Q: What does ML-r2SCAN give for Ca3In4Ge3Mo3N5 (P4/nmm, tetragonal)?
A: The reflectance (550 nm) is 49.6 %.

Task: estimate the ML-r2SCAN result for PuNi3 (Pm-3m, cubic).
Answer: reflectance (550 nm) 58.0 %

Q: What does ML-r2SCAN give for HfAg3 (Pm-3m, cubic)?
A: The reflectance (550 nm) is 52.9 %.

Q: What does ML-r2SCAN give for YOIr (Pnma)?
A: The reflectance (550 nm) is 44.5 %.

Q: What does ML-r2SCAN give for Sc3SbPO (P2_1/m, monoclinic)?
A: The reflectance (550 nm) is 36.1 %.

Q: What does ML-r2SCAN give for Ni6Zn2Si (Fm-3m)?
A: The reflectance (550 nm) is 59.3 %.

Task: estimate the ML-r2SCAN result for Ti3AsO (I4/mcm, tetragonal).
Answer: reflectance (550 nm) 54.0 %

Task: estimate the ML-r2SCAN result for Hf2MgAu3Zn4 (P-4m2).
Answer: reflectance (550 nm) 50.6 %

Task: estimate the ML-r²SCAN+rVV10 result for AuSe2S (P-6m2, hexagonal).
Answer: reflectance (550 nm) 42.0 %

Task: estimate the ML-r2SCAN result for Ca4Pd3Cu (Fm-3m, cubic).
Answer: reflectance (550 nm) 67.4 %

Task: estimate the ML-r2SCAN result for Ba6Ca2Ge4Bi2Pd19 (Cmc21).
Answer: reflectance (550 nm) 47.8 %

Q: What does ML-r2SCAN give for LaCr2N2 (I4/mmm)?
A: The reflectance (550 nm) is 41.9 %.

Q: What does ML-r2SCAN give for Ir2Si3 (Pca21)?
A: The reflectance (550 nm) is 41.0 %.

Task: estimate the ML-r2SCAN result for Y3Mg4Sn2 (C2/m, monoclinic).
Answer: reflectance (550 nm) 51.6 %

Task: estimate the ML-r2SCAN result for ScNb6Zn11NiPd2 (Amm2, orthorhombic).
Answer: reflectance (550 nm) 55.4 %

Task: estimate the ML-r2SCAN result for Ni7Sn3 (C2/m, monoclinic).
Answer: reflectance (550 nm) 54.6 %

Q: What does ML-r2SCAN give for Ca2Ag3Al4In (P-4m2, tetragonal)?
A: The reflectance (550 nm) is 52.7 %.

Q: What does ML-r2SCAN give for La2Pt4GeP3 (P-4m2, tetragonal)?
A: The reflectance (550 nm) is 44.5 %.

Q: What does ML-r2SCAN give for CuY2S4 (Fd-3m)?
A: The reflectance (550 nm) is 13.7 %.

Task: estimate the ML-r2SCAN result for Ho3IrZr (Cmcm, orthorhombic).
Answer: reflectance (550 nm) 51.4 %

Task: estimate the ML-r2SCAN result for MgAg4Zn2Si2 (C2/m, monoclinic).
Answer: reflectance (550 nm) 63.4 %

Q: What does ML-r2SCAN give for HoBiSn2 (I4mm)?
A: The reflectance (550 nm) is 66.1 %.

Task: estimate the ML-r2SCAN result for Au8Ir2Bi3 (Cmmm, orthorhombic).
Answer: reflectance (550 nm) 59.3 %

Q: What does ML-r2SCAN give for Pd7ZnP2Te2 (I4/mmm)?
A: The reflectance (550 nm) is 68.3 %.